Machine-learning estimates, not calculations

Calculations on the complex formed by magnesium at the silicon position and a hafnium interstitial in HfSiO4 in I41/amd, tetragonal with ML-estimated HSE06 (remark: shallow levels aren't counted) yield a (3+/2+) level relative to the valence band maximum of 0.73 eV. With ML-estimated HSE06, we obtain for Ti on Al's site next to interstitial Cu in alpha-Al2O3 in R-3c (remark: shallow levels aren't counted) a (0/2-) level relative to the valence band maximum of 7.6 eV. With ML-predicted HSE06, we obtain for the complex formed by arsenic at the aluminum position and fluorine at the oxygen position in rhombohedral LaAlO3 (remark: shallow levels aren't counted) a (+/-) level relative to the valence band maximum of 4.53 eV. With ML-predicted HSE06, we obtain for Al on Cd's site next to a vacancy of Cd in zinc-blende CdTe in F-43m (remark: shallow levels aren't counted) a (+/-) level relative to the valence band maximum of 0.33 eV. Calculations on the complex formed by lutetium at the hafnium position and selenium at the oxygen position in monoclinic HfO2 in P21/c, monoclinic with surrogate HSE06 (remark: shallow levels aren't counted) yield a (+/-) level relative to the valence band maximum of 2.15 eV. Calculations on the complex formed by sodium at the gallium position and sulfur at the nitrogen position in GaN with ML-estimated HSE06 (remark: shallow levels aren't counted) yield a (0/-) level relative to the valence band maximum of 0.76 eV. Calculations on Sb on Si's site next to a vacancy of O in alpha-quartz SiO2 in P3221 with ML-predicted HSE06 (remark: shallow levels aren't counted) yield a (+/0) level relative to the valence band maximum of 4.77 eV. Calculations on I on O's site next to interstitial N in bixbyite In2O3 in Ia-3 with ML-estimated HSE06 (remark: shallow levels aren't counted) yield a (4+/3+) level relative to the valence band maximum of 0.4 eV. Calculations on interstitial Cr next to interstitial vanadium (V, which isn't a vacancy) in anatase TiO2 in I41/amd with surrogate HSE06 (remark: shallow levels aren't counted) yield a (+/0) level relative to the valence band maximum of 3.52 eV. With ML-predicted HSE06, we obtain for the complex formed by tungsten at the gallium position and the beryllium interstitial in beta-Ga2O3 in C2/m, monoclinic (remark: shallow levels aren't counted) a (5+/4+) level relative to the valence band maximum of 1.34 eV. Calculations on the complex formed by carbon at the oxygen position and a lanthanum interstitial in hexagonal La2O3 in P-3m1, trigonal with ML-estimated HSE06 (remark: shallow levels aren't counted) yield a (2+/+) level relative to the valence band maximum of 2.89 eV. With ML-HSE06, we obtain for the complex formed by aluminum at the silicon position and zirconium at the silicon position in beta-Si3N4 (remark: shallow levels aren't counted) a (-/2-) level relative to the valence band maximum of 5.03 eV.